These calculated values have been blurred a little, so none is exact

When the H_i defect directly beside S substituting for As in zinc-blende GaAs (space group F-43m) is calculated with approximate HSE06, the location of ε(+2/0) above the valence band edge is 0.13 eV.

We ran approximate HSE06 on Mg migration by the interstitial mechanism in GaN (space group P63mc) (wurtzite, charge +2) and found that its migration barrier (in all three dimensions) is 1.97 eV.